Values estimated by a neural network for materials that may not exist

| crystal | method | density [g/cm³] |
|---|---|---|
| amorphous 46.3La2O3-38.9Ga2O3-14.8MgO (mol%) | an ML model of a learned potential | 5.25 |
| amorphous TeO1.66N0.226 | an ML model of a learned potential | 4.73 |
| amorphous 56Ga2O3·44Al2O3 | an ML model of a learned potential | 3.75 |
| amorphous As13Sb23Ge11Se43Te10 | an ML model of a learned potential | 4.93 |
| amorphous As31Si6Se63 | an ML model of a learned potential | 4.01 |
| amorphous Sb21Si18Se35S26 | an ML model of a learned potential | 3.57 |
| amorphous Sb23Se63Ge14 | an ML model of a learned potential | 4.71 |
| amorphous Ge38Ga12As5S45 | an ML model of a learned potential | 3.76 |
| amorphous 32La2O3-28Al2O3-24SiO2-16TiO2 (mol%) | an ML model of a learned potential | 4.48 |
| amorphous Si0.68Ta0.32O1.492N0.446 | an ML model of a learned potential | 4.13 |
| amorphous Sr0.61Ge0.39O1.173N0.145 | an ML model of a learned potential | 4.28 |
| melt-quenched amorphous SiTiLaON (28.3 at.% Si, 5.5 at.% Ti, 2.9 at.% La, 45.5 at.% O and 17.7 at.% N) | an ML model of a learned potential | 3.02 |